Machine-learning estimates, not calculations

ML-predicted r2SCAN+rVV10 gives the Pm-3m Ti3InN(100)/Fm-3m KBr(100) interface (remark: this method failed a lab check: work of separation) a work of separation per unit area of 0.3 J/m2.

ML-predicted r2SCAN+rVV10 gives the P2_1/c As2Se3(010)/Pm-3m BaZrO3(100) interface a work of separation per unit area of 0.5 J/m2.

ML-predicted r2SCAN+rVV10 gives La-ended X1 oxyorthosilicate-type La2SiO5(010) covered by Sb(0001) (remark: this method failed a lab check: a work of adhesion's change between two substrates) an interface separation energy of 0.4 J/m2.

ML-predicted r2SCAN+rVV10 gives scheelite-type LiYF4(101) covered by CuZn(110) (remark: this method failed a lab check: a work of adhesion's change between two substrates) an interface separation energy of 0.4 J/m2.